Surrogate-model predictions

* Pnma LaRhO3(100) on Pm-3m KMgH3(110): estimated r2SCAN+rVV10 interface separation energy 2.9 J/m²
* Pm-3m PrMg(110) on P63mc MoN(10-10): estimated r2SCAN+rVV10 interface separation energy 3 J/m²
* Be(0001) on Zr-ended Zr2SnC(0001) (211 MAX structure): estimated r2SCAN+rVV10 (remark: this method has passed no lab check, and failed one on pairs that react) work of interfacial separation per unit area 3.8 J/m²
* rock-salt NbN(100) grown on tetragonal YSi2(001): estimated r2SCAN+rVV10 interface separation energy 1.5 J/m²
* Cr3Si(111) grown on Al4CO4(010): estimated r2SCAN+rVV10 (remark: this method failed a lab check: work of separation) interface separation energy 1.7 J/m²
* P4/mcc TaTe4(110) on Fm-3m KBr(100): estimated r2SCAN+rVV10 (remark: this method failed a lab check: work of separation) interface separation energy 0.2 J/m²
* NbAs(101) grown on TlErS2(0001): estimated r2SCAN+rVV10 (remark: this method failed a lab check: work of separation) interface separation energy 0.6 J/m²
* I4/mmm TiH2(112) on Fm-3m Ir(110): estimated r2SCAN+rVV10 interface separation energy 4 J/m²
* Ir(001) bonded to MgTiO3(0001) (ilmenite structure): estimated r2SCAN+rVV10 (remark: this method failed a lab check: a work of adhesion's change between two substrates) work of interfacial separation per unit area 1 J/m²
* BaF2(111) grown on BaCu2O2(100): estimated r2SCAN+rVV10 interface separation energy 0.6 J/m²
* I4/m Ba2CaWO6(112) on I-42d AgGaS2(101): estimated r2SCAN+rVV10 interface separation energy 0.8 J/m²
* P63/mmc PtSn(10-10) on Fm-3m Al(111): estimated r2SCAN+rVV10 interface separation energy 1.9 J/m²
* Ta3B2(100) grown on MgV2O6(001): estimated r2SCAN+rVV10 (remark: this method failed a lab check: work of separation) interface separation energy 2.2 J/m²
* P63/mmc Zn(10-10) on I41/amd LuVO4(100): estimated r2SCAN+rVV10 (remark: this method failed a lab check: work of separation) interface separation energy 0.5 J/m²
* La(111) on SiO2(001) (α-cristobalite structure): estimated r2SCAN+rVV10 (remark: this method failed a lab check: a work of adhesion's change between two substrates) work of interfacial separation per unit area 3 J/m²
* ScNi2(111) grown on SrNbO3(010): estimated r2SCAN+rVV10 interface separation energy 2.7 J/m²
* TiSi(210) grown on PtCoO2(0001): estimated r2SCAN+rVV10 interface separation energy 5.7 J/m²
* Ce(001) bonded to YOF(0001) (rhombohedral oxyfluoride structure): estimated r2SCAN+rVV10 (remark: this method failed a lab check: a work of adhesion's change between two substrates) work of interfacial separation per unit area 0.8 J/m²
* VFeSb(100) grown on tetragonal PbTiO3(100): estimated r2SCAN+rVV10 interface separation energy 1.6 J/m²
* P63/mcm Hf5Al3N(10-11) on P21/m MoTe2(001): estimated r2SCAN+rVV10 interface separation energy 1.4 J/m²
* hexagonal Co(0001) grown on CsH(100): estimated r2SCAN+rVV10 (remark: this method failed a lab check: work of separation) interface separation energy 0.4 J/m²
* NiGe(101) grown on RbYS2(0001): estimated r2SCAN+rVV10 (remark: this method failed a lab check: work of separation) interface separation energy 0.4 J/m²
* Ccce AuSn4(010) on Fm-3m Au(100): estimated r2SCAN+rVV10 interface separation energy 1.6 J/m²
* Tc(10-10) grown on CaWO4(101): estimated r2SCAN+rVV10 (remark: this method failed a lab check: work of separation) interface separation energy 0.9 J/m²